Surrogate-model predictions

crystal & system & method & E$_b$ for (Li$_{\mathrm{Hf}}$–Zr$_{\mathrm{Hf}}$) (q = 0) from Li$_{\mathrm{Hf}}$ (q = 0) + Zr$_{\mathrm{Hf}}$ (q = 0) (isolated defects minus complex) [eV] \\
\hline
baddeleyite-type hafnium dioxide & (Li$_{\mathrm{Hf}}$ + Zr$_{\mathrm{Hf}}$) complex & ML-hybrid DFT (HSE06) & 0.06 \\